Surrogate-model predictions

compound, case, functional, remark, transition level above valence band (0/-1) [eV]
baddeleyite-type HfO2, "Nb substituting for Hf next to an extra, interstitial F atom", surrogate HSE06, shallow levels aren't counted, 3.97